A substitutional fluorine impurity at the sulfur site in tetragonal SiS₂ (No. 122) (in the growth environment that most promotes this defect) was studied in ML-r²SCAN with HSE06 band edges (remark: further charges may be stable), where its formation energy with Fermi level in mid gap equals 1.6 eV. Within ML-HSE06 + spin-orbit coupling, the junction between In₀.₁₈₇₅Al₀.₁₂₅Ga₀.₆₈₇₅As₀.₅P₀.₅ and In₀.₁₂₅Al₀.₃₁₂₅Ga₀.₅₆₂₅As, (001) orientation, at the in-plane lattice constant of AlAs (remark: this method failed a lab check) is found to have a hole barrier from the first layer into the second of -0.1 eV.